Output of a DFT surrogate (not calculations).

Task: estimate the ML-DFT (r2SCAN) result for Mg4Ag2Al5 (P2/m).
Answer: shear modulus 31 GPa

Task: estimate the ML-DFT (r2SCAN) result for InMg2LiSb4 (#7).
Answer: shear modulus 18 GPa

Q: What does ML-r²SCAN+U give for Ni2Sr5KO8 (#25)?
A: The shear modulus is 51 GPa.

Q: What does ML-r²SCAN+rVV10 give for SnCd4K8Si3Te8Se8 (#5)?
A: The shear modulus is 10 GPa.

Task: estimate the ML-DFT (r2SCAN) result for Al4Ga12P15N (#25).
Answer: shear modulus 58 GPa

Task: estimate the ML-DFT (r2SCAN) result for Ga3AgPd4La2 (#115).
Answer: shear modulus 16 GPa

Q: What does ML-DFT (r2SCAN) give for W3Pd2Ag13Cu4Al5 (#1)?
A: The shear modulus is 42 GPa.

Q: What does ML-r²SCAN+U+rVV10 give for Na3CaFe2P3O12 (#12)?
A: The shear modulus is 43 GPa.

Q: What does ML-DFT (r2SCAN) give for As7Pt10S7 (P31c)?
A: The shear modulus is 37 GPa.

Q: What does ML-DFT (r2SCAN) give for In4Pt3MnLa2 (#115)?
A: The shear modulus is 21 GPa.

Task: estimate the ML-DFT (r2SCAN) result for YScAl6 (P-6m2).
Answer: shear modulus 52 GPa

Q: What does ML-DFT (r2SCAN) give for RuBa2O6 (#63)?
A: The shear modulus is 27 GPa.

Q: What does ML-DFT (PBEsol) give for Cr3NaS4 (#166)?
A: The shear modulus is 44 GPa.

Task: estimate the ML-DFT (r2SCAN) result for GeV2O7 (#4).
Answer: shear modulus 32 GPa

Q: What does ML-DFT (r2SCAN) give for Pb5As4 (#164)?
A: The shear modulus is 18 GPa.

Task: estimate the ML-r²SCAN+rVV10 result for BiAlBa (#156).
Answer: shear modulus 21 GPa